## AlP/Al0.125Ga0.875As heterostructure grown on GaAs(001)
ML-HSE06 + spin-orbit coupling results
remark: this method failed a lab check
hole barrier from the first layer into the second: -0.86 eV

## KTaB2O6 in Pna2_1
ML-r2SCAN+U results
shear modulus: 30.2 GPa

## melt-quenched amorphous W-B-Ni (25 at.% B and 6 at.% Ni, balance W)
ML-r2SCAN results
remark: a learned potential made the glass
formation energy: 0.14 eV/atom

## C$_5$H$_9$N$_3$ in P2$_1$2$_1$2$_1$, No. 19, erbium-on-hydrogen substitution
ML-r2SCAN with HSE06 band edges results
remark: further charges may be stable; 4f levels left out
transition level above valence band (0/-1): 4.41 eV

## Sc16TeSe20S3 in P-1
ML-r2SCAN+rVV10 results
mean lattice thermal conductivity with one isotope of each element at 300 K by the Boltzmann equation in r2SCAN: 2.58 W/(m K)

## NaBaBWO6 in F-43m
ML-HSE06 results
predicted band gap: 4.12 eV

## TlCsSe in C2/m, (001) surface
ML-r2SCAN results
ionization energy: 3.47 eV

## Th2CuZn3 in P6/mmm
ML-PBEsol results
formation energy: -0.22 eV per atom

## Ca7Pb4PtSe12 in P3m1
ML-PBE0 results
predicted band gap: 1.65 eV

## InAs0.875Sb0.125/In0.125Al0.875As0.125Sb0.875 on GaSb(001)
ML-HSE06 + spin-orbit coupling results
remark: this method failed a lab check
electron barrier from the first layer into the second: 1.39 eV

## In4Pt4S9 in P6_3mc, carriers: both
ML-HSE06 with spin-orbit coupling where it matters, over all directions results
electron effective mass: 0.54 electron masses

## GaAlS3 (010) in Cc, from the bulk band edges
ML-HSE06 results
ionization energy: 6.78 eV

## TiGa3 contact on GaN(000-1)
ML-r2SCAN with HSE06 band edges results
remark: this method failed a lab check
electron barrier: 0.46 eV

## AgAlO2 in P63/mmc, hexagonal, praseodymium on the aluminum site
ML-r2SCAN with HSE06 band edges results
remark: further charges may be stable; 4f levels left out
transition level above valence band (+1/0): 0.37 eV

## Y2C3(100) (I-43d) grown on IrP3(100) (Im-3)
ML-r2SCAN+rVV10 results
remark: this method failed a lab check
work of separation: 2.46 J/m²

## ordered Mg1.5Zn1.5As2 (110) in Cm
ML-r2SCAN+rVV10 results
ionization energy: 4.63 eV